Output of a DFT surrogate for known or invented materials (not calculations)

According to ML-r²SCAN, Ti2Cu3/GaN(0001) has a specific interfacial energy of -0.30 J/m^2.
At the ML-r²SCAN level, Co2Si on α-Ga2O3(0001) shows a specific interfacial energy of 1.40 J/m^2.
At the ML-r²SCAN level, Ir2P/Ge(110) shows a specific interfacial energy of 0.62 J/m^2.
According to ML-r²SCAN, Nb3Ga/ZnTe(110) has a specific interfacial energy of 0.86 J/m^2.
According to ML-r²SCAN, Y2Au/InAlP2(110) has a specific interfacial energy of -1.28 J/m^2.
At the ML-r²SCAN level, TaB2 on ZnO(000-1) shows a specific interfacial energy of -1.10 J/m^2.
According to ML-r²SCAN, Er3Si5/CdS(0001) has a specific interfacial energy of -1.41 J/m^2.
At the ML-r²SCAN level, Co/CdSe(0001) shows a specific interfacial energy of 1.78 J/m^2.